Estimated by a model fitted to DFT

Crystal	Space group	System	Functional	Binding energy (attraction positive) for N_O(-1) + Li_i(-1) → N_O–Li_i(-2) [eV]
polar orthorhombic HfO2	Pca21	extra Li atom between lattice sites paired with N substituting for O at nearest-neighbour distance	ML-HSE06	0.05